Estimates, from a fitted model

For each compound: ML-estimated energy gap [eV]; ML-estimated volume per atom [Å³]; ML-estimated Debye temperature [K]
KFe0.1Sb0.9S2O8: 2.85 14.4 295
Eu0.95Sr0.05O: 1.15 17.2 344
Sb2Se1.48S1.52: 1.38 26 190
GePRu: 0.83 15.0 459
Sr0.1Ba1.9CoTaO6: 2.05 13.2 439
Ba2Gd0.75Bi0.25InSe5: 2.09 30 195
TbIO: 4.45 24 204
BaCuScSe3: 1.64 24 246